Estimated by a model fitted to DFT

Calculations on the Cl_C-Na_i complex in 4H-SiC (P63mc) with estimated HSE06 (remark: shallow levels aren't counted) yield a transition level above valence band (+2/+1) of 2.07 eV.
Calculations on the nearest-neighbour configuration of Sn occupying one Al site and the Li_Al substitutional defect in wurtzite AlN (P63mc) with ML-predicted HSE06 (remark: shallow levels aren't counted) yield a ε(+2/+1) referenced to the valence band edge of 0 eV.
Calculations on Na on the In site next to an extra, interstitial H atom in bixbyite In2O3 with ML-HSE06 (remark: shallow levels aren't counted) yield a transition level above valence band (0/-1) of 0.71 eV.
With ML-predicted HSE06, we obtain for an oxygen interstitial beside an As_Zr substitution in baddeleyite (ZrO2) (remark: shallow levels aren't counted) a thermodynamic -3/-5 level above the valence band of 4.99 eV.
Calculations on Ba in place of one Hf atom paired with Sr in place of one Hf atom in monoclinic HfO2 (P21/c) with ML-estimated HSE06 (remark: shallow levels aren't counted) yield a position of the 0/-2 level above the VBM of 1.55 eV.
With ML-HSE06, we obtain for a complex of Mn on the Ga site and interstitial Fe in wurtzite GaN (remark: shallow levels aren't counted) a transition level above valence band (+1/0) of 1.36 eV.
Calculations on a complex of a Cl atom occupying an O site and Li at a Ga site in beta-Ga2O3 (C2/m) with ML-HSE06 (remark: shallow levels aren't counted) yield a E(+2/+1) − E_VBM of 0.63 eV.
Calculations on La on C's site next to interstitial C in diamond (C) with estimated HSE06 (remark: shallow levels aren't counted) yield a 0/-1 charge-state transition energy above the VBM of 3.43 eV.